K2SrV4O12 [P4/nbm] by ML-HSE06, on the structure from r2SCAN => ion-clamped dielectric constant from the HSE06 hybrid functional 2.96
LiAg2SbTeS3 [P2_1/c] by ML-r²SCAN => electronic contribution to the dielectric constant from r2SCAN 7.21